Estimated by a model fitted to DFT

crystal; functional; remark; work of separation per unit area [J m-2]
BeSe (111)A [F4̄3m]/InN (0001)B [P6₃mc]; surrogate r²SCAN+rVV10; -; 3.7
Ta₂C (0001) [P3̄m1]/BaAg₅ (112̄1) [P6/mmm]; surrogate r²SCAN+rVV10; -; 2.7
ScGe (111) [Cmcm]/Zr₂InN (0001) [P6₃/mmc]; surrogate r²SCAN+rVV10; -; 3
V₃B₄ (112) [Immm]/Mo₂GaC (0001) [P6₃/mmc]; surrogate r²SCAN+rVV10; -; 5.6
PtSn₂ (111) [Fm3̄m]/SrCN₂ (011̄2) [R3̄m]; surrogate r²SCAN+rVV10; this method failed a lab check: work of separation; 0.5
P-6m2 WC(10-10) on P4/nmm TaMoN(001); surrogate r²SCAN+rVV10; -; 2.4
Na (110) [Im3̄m]/PdSi (101) [Pnma]; surrogate r²SCAN+rVV10; -; 1.5
R-3m Bi(01-12) on P21212 Pd7Se4(110); surrogate r²SCAN+rVV10; -; 1.5